| Compound | Symmetry | Theory | Result |
|---|---|---|---|
| ZnB2Se4 | #82 | ML-r2SCAN | largest harvesting figure 0.3 GPa |
| ScRhPt6 | #123 | ML-r2SCAN | universal anisotropy index 0.3 |
| Mg2P4AlSi | #123 | ML-r2SCAN | absorption of a small sphere in water (400 to 700 nm) 7.7 μm²/μm³ |
| ScPtZrRh | #99 | ML-r2SCAN | resistivity times mean free path 8 ×10⁻¹⁶ Ω m² |
| InBaCl3 | #148 | ML-r2SCAN+rVV10 | formation energy with spin-orbit coupling -2.1 eV/atom |
| HfPd4In6 | I-42m | ML-r2SCAN | reflectance (450 nm) 58 % |
| Yb2Pd3B6 | Cmmm | ML-r2SCAN | plasmonic quality −ε1/ε2 at 633 nm 0.2 |
| AcTiAl2Rh4Au | #47 | ML-r2SCAN | colour CIELAB (L*) 78 |